# Estimates from a network trained on simulations for real and hypothetical materials

| crystal | symmetry | functional | predicted direct gap Eg^dir [eV] |
|---|---|---|---|
| monoclinic AgBSe₂ | Cc, #9 | ML-HSE06 | 2.22 |
| orthorhombic C₂PN₃Cl₄ | Cmcm, #63 | ML-r2SCAN+rVV10 | 3.86 |
| monoclinic KSc₃Cd₃Te₃S₅ | C2/m, #12 | ML-r2SCAN | 1.55 |
| As3BrO3F32 | P1 | ML-HSE06 | 4.33 |
| monoclinic potassium thorium tin selenide K₂Th₂SnSe₆ | C2/m, #12 | ML-r2SCAN+rVV10 | 2.31 |
| monoclinic KSi₂Se₄ | Cm, #8 | ML-HSE06 | 3.17 |
| monoclinic C₆H₄N₈O₃ | C2/c, #15 | ML-GW (G0W0@r2SCAN) | 5.06 |
| trigonal sodium strontium thallium bromide NaSrTlBr₆ | P3̄1c, #163 | ML-r2SCAN+rVV10 | 1.98 |
| RbBF4 | Cmcm | ML-HSE06 | 9.52 |
| tetragonal K₃Sb₄O₁₀(AsO₃) | I4₁/a, #88 | ML-r2SCAN | 2.47 |
| monoclinic LiVPbWO₇ | Cc, #9 | ML-HSE06 | 3.87 |
| monoclinic K₂Bi₂V₂WO₁₂ | C2/c, #15 | ML-PBEsol | 2.72 |